Estimates, from a fitted model

For each compound: ML-estimated transverse speed of sound [km/s]; ML-estimated highest phonon frequency ω_max [cm-1]; ML-estimated formation enthalpy [eV atom⁻¹]; ML-estimated rigidity modulus [GPa]
Mg5SbRh2: 2.67 315 -0.49 35.8
Zr1.12Ir0.196Ni0.784Sb0.9: 2.78 267 -0.8 68
Rb2AgF3: 1.65 281 -2.2 12.4
Ga5Sb3Te3: 2.12 239 -0.37 24.7
La1.75Nd0.25O3: 2.80 544 -3.7 48.6
BaOsAs2Ni: 2.17 267 -0.56 39.8
Tb2Ni12As7: 2.63 292 -0.59 60
Cu0.9Ag0.1InTe2: 1.80 182 -0.32 19.0
LuNi0.7Co0.3Sb: 2.51 212 -0.8 59
Tm6NiGa2: 1.94 195 -0.51 32.0
Li0.3Na0.7Cl: 2.68 234 -2.1 15.7
ZnSn: 1.65 151 -0.02 18.5
Tm3As2: 2.28 212 -1.4 45.0
BaCuS2: 2.29 357 -1.3 24.7
SrPdGa: 1.89 196 -0.69 23.0
Rh0.95Pd0.05 (Fm-3m): 3.42 245 0.02 135
CeSn: 2.08 148 -0.8 30.5
K0.98Rb0.02F: 2.55 203 -3.0 16.2
Mn0.95V0.05: 3.25 338 -0.08 77
KNbS3: 2.31 439 -1.2 16.8
Sr0.95Mg0.05Cl2: 2.21 218 -2.8 14.4
LiCs2I3: 1.27 158 -1.7 7.0
Zn0.92Mn0.08O: 2.82 579 -1.8 43.4
Hf3NiO2: 2.68 490 -2.0 90
GaFe4S8: 3.06 425 -0.61 37.9
Cs2K4In3P5: 1.87 290 -0.53 11.9
AsAuSeI4: 1.12 246 -0.11 7.0
Co2MnSn0.52Sb0.48: 2.95 270 -0.18 79
ZrPt2: 2.05 186 -1.0 65
K2Pr2GeCO4: 2.69 1145 -2.2 31.5
LuNi0.88Co0.12Ge: 2.54 262 -0.79 62
BRu3 (Pnma): 3.23 571 -0.13 112